Estimated by a model fitted to DFT

α-quartz SiO2 in P3221, Cd on Si's site next to P on Si's site by surrogate DFT-HSE06 => association energy for Cd_Si^{0} + P_Si^{+1} ⇌ (Cd_Si–P_Si)^{+1} (energy cost of separating the pair) 0.85 eV
α-Al2O3 in R-3c, La on Al's site next to W on Al's site by estimated DFT-HSE06 (remark: shallow levels aren't counted) => acceptor ionization energy (0/-1) 6.43 eV